{"compound": "tetragonal PtAg", "space_group": "P4/mmm, no. 123", "method": "ML-r2SCAN", "specific heat capacity at constant volume cV (T = 298 K) [J/g·K]": 0.160}
{"compound": "hexagonal YPtSi", "space_group": "P-6m2, no. 187", "method": "ML-r2SCAN", "specific heat capacity at constant volume cV (T = 298 K) [J/g·K]": 0.224}
{"compound": "tetragonal CaHfAs2O8", "space_group": "I-4m2, no. 119", "method": "ML-r2SCAN", "specific heat capacity at constant volume cV (T = 298 K) [J/g·K]": 0.433}
{"compound": "hexagonal Au2Si3O9", "space_group": "P63/m, no. 176", "method": "ML-r2SCAN", "specific heat capacity at constant volume cV (T = 298 K) [J/g·K]": 0.368}
{"compound": "monoclinic KV(AsO4)2", "space_group": "C2/c, no. 15", "method": "ML-r2SCAN", "specific heat capacity at constant volume cV (T = 298 K) [J/g·K]": 0.599}
{"compound": "monoclinic SrAg2SnF8", "space_group": "P2/m, no. 10", "method": "ML-r2SCAN", "specific heat capacity at constant volume cV (T = 298 K) [J/g·K]": 0.462}
{"compound": "hexagonal La3FeSrSe7", "space_group": "P63, no. 173", "method": "ML-r2SCAN", "specific heat capacity at constant volume cV (T = 298 K) [J/g·K]": 0.262}
{"compound": "Ba3La2YTe6", "space_group": "C2/m", "method": "ML-r2SCAN", "specific heat capacity at constant volume cV (T = 298 K) [J/g·K]": 0.192}
{"compound": "trigonal FeTmRuO6", "space_group": "P-31c, no. 163", "method": "ML-r2SCAN+U", "specific heat capacity at constant volume cV (T = 298 K) [J/g·K]": 0.409}
{"compound": "monoclinic Tl2Np2O7", "space_group": "C2/m, no. 12", "method": "ML-r2SCAN", "specific heat capacity at constant volume cV (T = 298 K) [J/g·K]": 0.234}
{"compound": "orthorhombic BeBiO2I", "space_group": "Cmcm, no. 63", "method": "ML-r2SCAN", "specific heat capacity at constant volume cV (T = 298 K) [J/g·K]": 0.257}
{"compound": "tetragonal GdYV2O8", "space_group": "I-4m2, no. 119", "method": "ML-r2SCAN+U", "specific heat capacity at constant volume cV (T = 298 K) [J/g·K]": 0.472}
{"compound": "monoclinic NaBa2AcTe4", "space_group": "P2/m, no. 10", "method": "ML-r2SCAN+rVV10", "specific heat capacity at constant volume cV (T = 298 K) [J/g·K]": 0.191}
{"compound": "monoclinic Cr3TiO6", "space_group": "Cm, no. 8", "method": "ML-r2SCAN+U", "specific heat capacity at constant volume cV (T = 298 K) [J/g·K]": 0.602}
{"compound": "triclinic TiVPtO6", "space_group": "P-1, no. 2", "method": "ML-r2SCAN+U", "specific heat capacity at constant volume cV (T = 298 K) [J/g·K]": 0.416}
{"compound": "monoclinic ZrSe2O6F2", "space_group": "P21/c, no. 14", "method": "ML-r2SCAN", "specific heat capacity at constant volume cV (T = 298 K) [J/g·K]": 0.536}
{"compound": "MgZnCo2As4O14", "space_group": "Pmm2", "method": "ML-r2SCAN+U", "specific heat capacity at constant volume cV (T = 298 K) [J/g·K]": 0.543}
{"compound": "tetragonal Zn2Mn2OSe2F2", "space_group": "I4/mmm, no. 139", "method": "ML-r2SCAN", "specific heat capacity at constant volume cV (T = 298 K) [J/g·K]": 0.456}
{"compound": "monoclinic CrSi16Mo7O56", "space_group": "P21/m, no. 11", "method": "ML-r2SCAN+U", "specific heat capacity at constant volume cV (T = 298 K) [J/g·K]": 0.626}
{"compound": "orthorhombic RbIO2F2", "space_group": "Pca21, no. 29", "method": "ML-r2SCAN", "specific heat capacity at constant volume cV (T = 298 K) [J/g·K]": 0.447}
{"compound": "monoclinic KGdMo2O8", "space_group": "P2/c, no. 13", "method": "ML-r2SCAN", "specific heat capacity at constant volume cV (T = 298 K) [J/g·K]": 0.441}
{"compound": "trigonal Ti2Ir4S3O9", "space_group": "P-31m, no. 162", "method": "ML-r2SCAN", "specific heat capacity at constant volume cV (T = 298 K) [J/g·K]": 0.311}
{"compound": "orthorhombic ZnAlAsSe", "space_group": "Pmn21, no. 31", "method": "ML-r2SCAN+rVV10", "specific heat capacity at constant volume cV (T = 298 K) [J/g·K]": 0.368}
{"compound": "K3Co(NO2)6", "space_group": "R-3", "method": "ML-r2SCAN+U", "specific heat capacity at constant volume cV (T = 298 K) [J/g·K]": 0.819}
{"compound": "orthorhombic MgPtAl", "space_group": "Pnma, no. 62", "method": "ML-r2SCAN", "specific heat capacity at constant volume cV (T = 298 K) [J/g·K]": 0.278}
{"compound": "hexagonal Ca2CuCd2P3", "space_group": "P63/mmc, no. 194", "method": "ML-r2SCAN", "specific heat capacity at constant volume cV (T = 298 K) [J/g·K]": 0.403}
{"compound": "orthorhombic Ba5In4Te4Se7", "space_group": "Imm2, no. 44", "method": "ML-r2SCAN+rVV10", "specific heat capacity at constant volume cV (T = 298 K) [J/g·K]": 0.221}
{"compound": "cubic MgTiPtGa", "space_group": "F-43m, no. 216", "method": "ML-r2SCAN", "specific heat capacity at constant volume cV (T = 298 K) [J/g·K]": 0.276}
{"compound": "orthorhombic Ni2O3F", "space_group": "Amm2, no. 38", "method": "ML-r2SCAN+U", "specific heat capacity at constant volume cV (T = 298 K) [J/g·K]": 0.610}
{"compound": "CsSiB3O7", "space_group": "Pna21", "method": "ML-r2SCAN", "specific heat capacity at constant volume cV (T = 298 K) [J/g·K]": 0.545}
{"compound": "rhombohedral FeAlRuO6", "space_group": "R-3m, no. 166", "method": "ML-r2SCAN+U", "specific heat capacity at constant volume cV (T = 298 K) [J/g·K]": 0.582}
{"compound": "monoclinic Na4TiPbO6", "space_group": "P21, no. 4", "method": "ML-r2SCAN", "specific heat capacity at constant volume cV (T = 298 K) [J/g·K]": 0.553}